Estimates, from a fitted model

The ML-estimated high-frequency relative permittivity of Rb₀.₉K₀.₁AgS is 4.11.

Regarding Ag₂Si₂S₅, its ML-estimated high-frequency dielectric constant is 4.36.